Machine-learning estimates, not calculations

sphalerite (ZnS), As on S's site next to interstitial F by estimated HSE06 (remark: shallow levels aren't counted) → transition level above valence band (-1/-2) 1.61 eV
zinc-blende SiGe [F-43m], interstitial Cu next to interstitial Ni, an ordered alloy by ML-predicted HSE06 (remark: shallow levels aren't counted) → ε(+1/-1) referenced to the valence band edge 0.93 eV
alpha-quartz GeO2, Si on O's site next to interstitial K by surrogate HSE06 (remark: shallow levels aren't counted) → +3/+1 ionization level above the VBM 2.06 eV
litharge-type SnO, complex of Be substituting for Sn and Ag on the Sn sublattice at nearest-neighbour separation by ML-HSE06 (remark: shallow levels aren't counted) → transition level above valence band (0/-1) 0.28 eV
monoclinic HfO2, Ta on Hf's site next to Te on O's site by ML-estimated HSE06 (remark: shallow levels aren't counted) → transition level above valence band (+3/+1) 1.73 eV
anatase TiO2 [I41/amd], Ti vacancy and Lu on the Ti sublattice side by side by surrogate HSE06 (remark: shallow levels aren't counted) → transition level above valence band (0/-1) 1.23 eV
hexagonal GaN, Li_Ga-Sn_Ga complex by estimated HSE06 (remark: shallow levels aren't counted) → (+1/0) level measured from the valence band maximum 0.22 eV
alpha-Al2O3, As on O's site next to Fe on Al's site by ML-estimated HSE06 (remark: shallow levels aren't counted) → ε(-2/-3) above the valence band maximum 7.84 eV